Approximate values from a learned model (not calculations).

Task: estimate the ML-r²SCAN+rVV10 result for I4/mmm Na2HgO2(001) on F-43m BN(110) (remark: this method failed a lab check).
Answer: interfacial work of separation 0.33 J m⁻²

Q: What does ML-HSE06 give for Cu₃HgI₃ (space group #12)?
A: The predicted energy gap is 2.32 eV.

Q: What does ML-r2SCAN give for Li2Y2MgSiV3N8 (space group Cm)?
A: The bulk modulus K is 163 GPa.

Task: estimate the ML-r2SCAN result for cadmium in aluminum at 550 K.
Answer: free energy change per solute atom on segregation from the bulk to grain boundaries -0.38 eV

Task: estimate the ML-r²SCAN+rVV10 result for the (011) surface of Ca5Sn2Te8 (space group Immm).
Answer: surface energy 0.44 J m⁻²

Q: What does ML-r²SCAN+rVV10 give for amorphous Hf49Sr36Zn11Al4 oxide (remark: a learned potential made the glass)?
A: The formation energy per atom is -3.38 eV/atom.

Q: What does ML-r2SCAN give for Sb in Cu at 500 K?
A: The free energy change per solute atom on segregation from the bulk to grain boundaries is -0.74 eV.

Q: What does ML-r²SCAN+rVV10 give for calcium titanium oxide(010) (space group #140)?
A: The surface energy is 1.39 J m⁻².

Q: What does ML-r²SCAN+rVV10 with HSE06 band edges give for Cu₂ZnSiTe₄(103) with an indium(001) overlayer (remark: this method failed a lab check)?
A: The barrier height ΦBn is 0.53 eV.

Q: What does ML-r2SCAN give for LaZnPSO₈ (space group #36)?
A: The mean κ_lat at room temperature with no phonon–isotope scattering (r2SCAN phonon BTE) is 1.71 W m⁻¹ K⁻¹.

Task: estimate the ML-r2SCAN result for Ge and Sb on each other's sites in Zr5GeSb3 (space group P63/mcm) (charge: 0).
Answer: defect formation energy E_form of a closely spaced antisite pair 1.10 eV

Q: What does ML-r2SCAN give for Ta3Al4GaGe4Os4 (space group Pm)?
A: The ωp is 2.00 eV.

Task: estimate the ML-HSE06 + SOC result for the interface of indium arsenide with In₀.₄₃₇₅Ga₀.₅₆₂₅As grown on InP(110) (remark: this method failed a lab check).
Answer: CBO (second layer relative to the first layer) 0.07 eV

Q: What does an ML model of a learned potential give for a-GeSbTe (atomic ratio Ge:Sb:Te = 13:29:58)?
A: The volumetric mass density is 5.87 g/cm^3.

Q: What does ML-r2SCAN give for NH₄PbI₃ (space group #62)?
A: The total (electronic + ionic) dielectric constant is 17.9.

Task: estimate the ML-r2SCAN result for MnCdIn₂ (space group #25).
Answer: resistivity ρ at 300 K 26.1 μΩ·cm

Q: What does ML-r2SCAN give for CaZn₂Se₃ (space group #71) (remark: without LO-TO splitting)?
A: The highest phonon wavenumber at q = 0 (without LO–TO splitting) is 236 cm⁻¹.

Task: estimate the ML-r2SCAN result for Cu₂₃O₁₂(221) (space group #2).
Answer: work function φ 5.35 eV

Task: estimate the ML-r2SCAN result for YRhGa5 (space group P4/mmm).
Answer: bulk modulus K 97 GPa

Q: What does ML-r2SCAN give for CaZn2 (space group P6/mmm)?
A: The E_f is -0.29 eV/atom.

Task: estimate the ML-HSE06 + SOC result for the interface of In₀.₄₃₇₅Ga₀.₅₆₂₅As₀.₇₅P₀.₂₅ with In₀.₅₆₂₅Al₀.₄₃₇₅As grown on In₀.₃₇₅Al₀.₆₂₅As(001) (remark: this method failed a lab check).
Answer: VBO (first layer relative to the second layer) 0.11 eV

Task: estimate the ML-HSE06 result for Mg₄BeCdAs₄ (space group #156).
Answer: predicted energy gap 1.16 eV

Q: What does ML-PBEsol give for Y₃ZnB₆Ir₁₅ (space group #34)?
A: The E_f is -0.56 eV/atom.

Q: What does ML-HSE06 give for Ge vacancy in ZnGeP2 (space group P3112) (remark: further charges may be stable)?
A: The (0/1+) charge transition level above the VBM is 0.31 eV.

Q: What does ML-r²SCAN+rVV10 with HSE06 band edges give for Cu₂CdSiTe₄(110) with a CoPt(100) overlayer (remark: this method failed a lab check)?
A: The barrier height ΦBn is 0.67 eV.

Q: What does ML-r2SCAN give for LaPtC (space group #186)?
A: The E_f is -0.63 eV/atom.

Task: estimate the ML-r²SCAN+rVV10 with HSE06 band edges result for a film of rubidium fluoride (100) on copper indium sulfide (110).
Answer: VBO (film relative to the substrate) -3.67 eV

Task: estimate the ML-r2SCAN result for amorphous Mg53Al34Ta13 oxide (remark: a learned potential made the glass).
Answer: formation energy per atom -2.97 eV/atom

Q: What does ML-r²SCAN+rVV10 give for CaCu₂Sb₂ (space group #129)?
A: The ωp is 4.76 eV.

Q: What does ML-r2SCAN give for a neutral oxygen-site vacancy (V_O) in BaPb₂(SO₄)₃ (space group #1) (O-rich conditions)?
A: The defect formation enthalpy ΔHf is 2.69 eV.

Task: estimate the ML-HSE06 + SOC result for the interface of ZnSe₀.₃₁₂₅Te₀.₆₈₇₅ with In₀.₅₆₂₅Al₀.₄₃₇₅As grown on InP(001) (remark: this method failed a lab check).
Answer: CBO (second layer relative to the first layer) -0.58 eV

Task: estimate the ML-r2SCAN result for the interface between Ta₃Mg and a-HfO₂, interfacial oxygen 7 nm⁻² (remark: a learned potential made the glass; this method failed a lab check).
Answer: effective gate work function φm,eff 3.52 eV